At the ML-hybrid DFT (HSE06) level, La–Si–O glass (23 at.% La, 14.1 at.% Si and 62.8 at.% O) (remark: a learned potential made the glass) shows a predicted gap with tail states of 5.50 eV.
At the ML-hybrid DFT (HSE06) level, amorphous Al63As37 oxide (remark: a learned potential made the glass) shows a predicted gap with tail states of 4.86 eV.